Approximate values from a learned model for possibly hypothetical materials

Calculations on a vacant Li site in GeLiPdSc in F-43m with ML-r2SCAN with HSE06 band edges (remark: further charges may be stable) yield a charge-state transition level (+1/0) referenced to the VBM of 0.01 eV. With ML-r2SCAN with HSE06 band edges, we obtain for interstitial O in C14H15NO2S in P-1 (remark: further charges may be stable) a charge-state transition level (+1/0) referenced to the VBM of 0.37 eV. Calculations on a vacant Se site in Sc₃Se₅ in P-1 with ML-DD-RSH-CAM (remark: further charges may be stable) yield a charge-state transition level (+1/0) referenced to the VBM of 1.44 eV. Calculations on a vacant W site in MoO₇Sn₂W in P2₁ with ML-r2SCAN with HSE06 band edges (remark: further charges may be stable) yield a charge-state transition level (+1/0) referenced to the VBM of 0.43 eV. Calculations on a Cu-for-Zn substitution in Bi₆O₁₅P₂Zn in C2 with ML-HSE06 (remark: further charges may be stable) yield a charge-state transition level (+1/0) referenced to the VBM of 0.76 eV. With ML-r2SCAN with HSE06 band edges, we obtain for a Sm-for-Sr substitution in N₂SiSr in P2₁/c (remark: further charges may be stable; 4f levels left out) a charge-state transition level (+1/0) referenced to the VBM of 3.16 eV. Calculations on Te on K's site in K4FeTe3 in C2/m with ML-r2SCAN with HSE06 band edges (remark: further charges may be stable) yield a charge-state transition level (+1/0) referenced to the VBM of 0.77 eV. Calculations on Sb on Sn's site in ZnSn2O5 in Cmcm with ML-HSE06 (remark: further charges may be stable) yield a charge-state transition level (+1/0) referenced to the VBM of 2.76 eV. With ML-HSE06, we obtain for antisite Se on the Al sublattice in Al₂Li₂S₃Se in C2 (remark: further charges may be stable) a charge-state transition level (+1/0) referenced to the VBM of 1.60 eV. With ML-r2SCAN with HSE06 band edges, we obtain for O vacancy in Sb2SiO5 in P21 (remark: further charges may be stable) a charge-state transition level (+1/0) referenced to the VBM of 1.92 eV. With ML-HSE06, we obtain for the H interstitial in t-O₂Zr (remark: further charges may be stable) a charge-state transition level (+1/0) referenced to the VBM of 4.39 eV. Calculations on Tb on Hg's site in HgCdO2 in R-3m with ML-r2SCAN with HSE06 band edges (remark: further charges may be stable; 4f levels left out) yield a charge-state transition level (+1/0) referenced to the VBM of 1.61 eV. Calculations on a Sn-for-In substitution in BaIn₂O₄ in P2₁/c with ML-r2SCAN with HSE06 band edges (remark: further charges may be stable) yield a charge-state transition level (+1/0) referenced to the VBM of 2.67 eV. Calculations on a F-for-O substitution in BaC₄Mg₃O₁₂ in R32 with ML-r2SCAN with HSE06 band edges (remark: further charges may be stable) yield a charge-state transition level (+1/0) referenced to the VBM of 3.64 eV. With ML-HSE06, we obtain for Rb on S's site in Rb6Si2Ge3S13 in C2/m (remark: further charges may be stable) a charge-state transition level (+1/0) referenced to the VBM of 2.07 eV. With ML-r2SCAN+rVV10 with HSE06 band edges, we obtain for a Fe-for-Mg substitution in Cd₄MgS₅ in I-4 (remark: further charges may be stable) a charge-state transition level (+1/0) referenced to the VBM of 1.22 eV.